Machine-learning estimates, not calculations

Crystal, Method, Remark, Work of separation W_sep [J/m²]
film of L12 CuAu₃(110) on cubic Mg₃NF₃(100), ML-predicted r²SCAN+rVV10, this method failed a lab check: work of separation, 1.28
film of cubic LaSe(100) on hexagonal GdInO₃(101̄0), ML-predicted r²SCAN+rVV10, this method failed a lab check: work of separation, 1.97
CuAu(101)/C54-type TiSi₂(001) interface, ML-predicted r²SCAN+rVV10, "this method has passed no lab check, and failed one on pairs that react", 2.84
film of hexagonal ScTe(101̄0) on trigonal La₂O₃(0001), ML-predicted r²SCAN+rVV10, this method failed a lab check: work of separation, 0.69
Y(0001)/MgWO₄(1̄11) interface, ML-predicted r²SCAN+rVV10, this method failed a lab check: a work of adhesion's change between two substrates, 2.66
film of B2 ErMg(111) on cubic SrSe(100), ML-predicted r²SCAN+rVV10, this method failed a lab check: work of separation, 1
film of AlB2-type YSi₂(101̄0) on face-centered cubic Ag(100), ML-predicted r²SCAN+rVV10, -, 2.36
film of β-ThCl₄(101) on InSe(0001) [P6₃/mmc], ML-predicted r²SCAN+rVV10, -, 0.17
film of orthorhombic Ir₃Si₄(100) on hexagonal LaGa₂(0001), ML-predicted r²SCAN+rVV10, -, 3.02
P42/mnm V8N(110) on Fm-3m LiI(100), ML-predicted r²SCAN+rVV10, this method failed a lab check: work of separation, 0.89
film of L12 ScRh₃(100) on orthorhombic Au₂O₃(010), ML-predicted r²SCAN+rVV10, this method failed a lab check: work of separation, 4.71
film of tetragonal Nb₃Si₂(100) on delafossite PtCoO₂(112̄0), ML-predicted r²SCAN+rVV10, -, 3.95
Rh(001)/ZrC(110) interface, ML-predicted r²SCAN+rVV10, "this method has passed no lab check, and failed one on pairs that react", 5.16
film of cubic RbCl(100) on orthorhombic LiC(011), ML-predicted r²SCAN+rVV10, -, 0.31
P63/mmc V2AlC(0001) on P63/mmc CuS(0001), ML-predicted r²SCAN+rVV10, -, 4.73
film of cubic RuSi(110) on half-Heusler LiZnP(110), ML-predicted r²SCAN+rVV10, -, 1.58
film of orthorhombic Cu₃Ge(001) on β-Mo₂N(100), ML-predicted r²SCAN+rVV10, -, 2.8
film of bcc Na(110) on α-Ga(111), ML-predicted r²SCAN+rVV10, -, 1.16
I4/mmm Pt2Si(101) on Pnnm RuAs2(010), ML-predicted r²SCAN+rVV10, this method failed a lab check: work of separation, 1.88
film of NaTl-type LiGa(111) on cubic NbN(100), ML-predicted r²SCAN+rVV10, -, 1.45
Im-3m Na(110) on Im-3m K(111), ML-predicted r²SCAN+rVV10, -, 0.29
film of hexagonal NbSi₂(0001) on trigonal CaZn₂P₂(0001), ML-predicted r²SCAN+rVV10, this method failed a lab check: work of separation, 1.68
film of cubic SrO(100) on cubic ZnAl₂O₄(100), ML-predicted r²SCAN+rVV10, -, 1.48
film of α-W(111) on tetragonal YSi₂(001), ML-predicted r²SCAN+rVV10, -, 4.27